Values estimated by a neural network (not first-principles results)

* WPd3Ag4 [I4/mmm]: ML-r2SCAN E 130 GPa
* La2C3Al2 [C2/m]: ML-r2SCAN E 170 GPa
* Tl2MnAsO4 [No. 4]: ML-r2SCAN E 29.4 GPa
* Ta3Al6Fe7Co4 [No. 82]: ML-r2SCAN E 238 GPa
* BaCu2As2Se6 [P-1]: ML-r2SCAN+rVV10 E 29.1 GPa
* CuIr6In5 [No. 71]: ML-r2SCAN E 207 GPa
* Pt9ZnAl2 [No. 139]: ML-r2SCAN E 230 GPa
* Sr4Ti7V2Cr7 [P-31m]: ML-r2SCAN E 67 GPa